Machine-learning estimates, not calculations

surrogate HSE06 predicts that Ba on Al's site next to N on O's site in θ-Al2O3 (C2/m) has a fixed-charge binding energy for Ba_Al(-1) + N_O(0) → Ba_Al–N_O(-1) of 0.15 eV. ML-HSE06 predicts that the Al_Zn-Si_O pair in wurtzite ZnO (P63mc) has a neutral-state association energy of -0.08 eV. ML-estimated HSE06 gives S on N's site next to Sn on Si's site in β-Si3N4 a pair binding energy (S_N(+1) + Sn_Si(0) → S_N–Sn_Si(+1)) of 0.06 eV. ML-estimated HSE06 predicts that Ge on In's site next to Ta on In's site in bixbyite In2O3 has a binding energy, neutral complex from neutral partners of -0.49 eV. ML-predicted HSE06 predicts that Lu substituting for Mo paired with a missing S atom in 2H-MoS2 (P63/mmc) has a complex binding energy for total charge -2 of -0.2 eV. ML-HSE06 predicts that the Ag_In-V_O pair in InGaZnO4 (P2/m) (an ordered alloy) has a binding energy with pair and constituents neutral of 4.84 eV. ML-HSE06 gives the nearest-neighbour configuration of C at an interstitial site and a vacant S site in zinc-blende ZnS an equilibrium binding energy at the conduction band's bottom of 1.5 eV. surrogate HSE06 predicts that the Ti-on-Hf substitution and one Sn atom in place of a host Hf atom on neighbouring sites in HfO2 (Pca21) has a binding energy (positive if they attract) (Sn_Hf(-2) + Ti_Hf(-2) → Sn_Hf–Ti_Hf(-4)) of -0.31 eV. surrogate HSE06 gives the Sc_Al-Sr_La pair in rhombohedral LaAlO3 a binding energy (Fermi level at mid-gap) of 0.02 eV. estimated HSE06 predicts that a nearest-neighbor pair of a N atom at an interstitial site and a N interstitial in Ge-I has a binding energy (positive if they attract) (Fermi level at mid-gap) of 2.8 eV. surrogate HSE06 predicts that the V_O-Be_i complex in cubic Y2O3 (Ia-3) has a binding energy (positive if they attract) (v_O(-1) + Be_i(-1) → v_O–Be_i(-2)) of 0.67 eV. estimated HSE06 predicts that the nearest-neighbour pair of Se at a site normally held by S and Si on the W sublattice in bulk 2H-WS2 has a pair binding energy (Se_S(0) + Si_W(-1) → Se_S–Si_W(-1)) of -0.02 eV. ML-HSE06 predicts that a nitrogen interstitial beside iron replacing a beryllium atom in wurtzite BeO has a binding energy of the +3 complex of -1.4 eV. ML-predicted HSE06 gives Mn in place of one Ga atom next to an extra, interstitial Na atom in zinc-blende GaP (F-43m) a complex binding energy for total charge 0 of 0.57 eV. ML-HSE06 predicts that the Ba_Ga-Ti_Ga complex in zinc-blende GaAs has a defect-pair binding energy for Ba_Ga(0) + Ti_Ga(+1) → Ba_Ga–Ti_Ga(+1) of 0.3 eV. ML-predicted HSE06 gives cobalt in place of one silicon atom beside an Al_Si substitution in diamond cubic Si (Fd-3m) a binding energy associated with Al_Si(-1) + Co_Si(0) → Al_Si–Co_Si(-1) of 0.27 eV. ML-predicted HSE06 predicts that Ge on Al's site next to P on Al's site in wurtzite AlN (P63mc) has a binding energy (attraction positive) for Ge_Al(-1) + P_Al(-2) → Ge_Al–P_Al(-3) of 0.51 eV. surrogate HSE06 predicts that the Al_Zr-V_O pair in HfZrO4 (Pc) (an ordered alloy) has a binding energy (positive if they attract) (Al_Zr(-1) + v_O(+1) → Al_Zr–v_O(0)) of 0.7 eV. ML-predicted HSE06 predicts that In on Zr's site next to Sn on Zr's site in m-ZrO2 has a pair binding energy at total charge 0 of 0.15 eV. surrogate HSE06 gives one Ca atom in place of a host Ga atom as a nearest neighbour of a single Mg atom replacing Ga in β-Ga2O3 a binding energy (positive if they attract) (Ca_Ga(-1) + Mg_Ga(-1) → Ca_Ga–Mg_Ga(-2)) of -0.47 eV. ML-predicted HSE06 predicts that a beryllium atom at an interstitial site paired with a lithium interstitial in zinc-blende BAs has a neutral complex dissociation energy of 0.32 eV. surrogate HSE06 predicts that a complex of Cu at an interstitial site and interstitial Cr at nearest-neighbour separation in α-quartz SiO2 has a binding energy, neutral complex from neutral partners of 1.91 eV. ML-HSE06 gives the O interstitial next to Mn at an interstitial site in rutile SnO2 (P42/mnm) a binding energy of the pair in charge state +3 of 0.93 eV. ML-predicted HSE06 gives one B atom in place of a host Zn atom as a nearest neighbour of the Te_Zn substitutional defect in zinc-blende ZnTe a fixed-charge binding energy (q = +1) of 0.32 eV.